| crystal | space group | functional | ε$_{2}$ at 1.5 eV excluding the intraband (Drude) term |
|---|---|---|---|
| Ag$_{3}$Ga$_{3}$Ta$_{2}$ | C2/m | ML-r²SCAN | 27.9 |
| LaTaVGe$_{2}$ | I$\bar{4}$m2 | ML-r²SCAN | 22.6 |
| Ti$_{8}$CuPtS$_{16}$ | P2/m | ML-r²SCAN | 12.4 |
| Ni$_{8}$PtP$_{2}$ | Cm | ML-r²SCAN | 28.6 |
| Ca$_{15}$Zn$_{4}$In$_{8}$Ga$_{3}$Si$_{15}$ | Cccm | ML-r²SCAN | 18.5 |
| La6ZnCo5Mo4 | P4/mbm | ML-r²SCAN | 37.3 |
| V$_{2}$ZnC | P6$_{3}$/mmc | ML-r²SCAN | 27.1 |
| Mn$_{2}$TcN | I4/m | ML-r²SCAN | 32.0 |